Q: What does ML-r²SCAN with HSE06 band edges give for PdGe on BAs(110) (remark: this method failed a lab check)?
A: The Schottky barrier Φ_n is 1.52 eV.